# Values estimated by a neural network for possibly hypothetical materials (not first-principles results)

| formula | symmetry | functional | electronic polarizability αe [Å³ per formula unit] |
|---|---|---|---|
| BaRh2Se6 | P-31m | ML-HSE | 41 |